Q: What does ML-r2SCAN give for CuAlTeO (Cc)?
A: The estimated E_g^dir (with SOC) is 1.11 eV.